Estimates from a network trained on simulations for materials that may not exist (not first-principles results):

[ML-r2SCAN] VTaTl2S4 in P-6m2, No. 187: plasma frequency ω_p = 1.9 eV
[ML-r²SCAN+rVV10 with HSE06 band edges] gold(111)/aluminum fluoride (11−20) (rhombohedral trifluoride structure) interface: n-SBH = 2.1 eV
[ML-r²SCAN+rVV10 with HSE06 band edges] palladium(001)/hafnium oxide (100) (polar orthorhombic hafnia structure) interface: n-SBH = 2.5 eV
[ML-r2SCAN] silicon(001) contacted by ruthenium aluminide, with interfacial S: interface energy = 0.2 J/m2
[ML-r2SCAN] LaFe electrode on a-SiO2 (remark: a learned potential made the glass): unrelaxed interfacial separation energy per unit area = 2.2 J/m2
[ML-r2SCAN] Ti2U5H9O3 in P1, No. 1: predicted E_g = 0.0 eV
[ML-r2SCAN] Nb2NiO6 in P2_1/c, No. 14, (201) slab: ionization energy = 7.1 eV
[ML-r2SCAN] K4GaAl2Si3O12Br in R3m: electronic contribution to the dielectric constant from r2SCAN = 2.4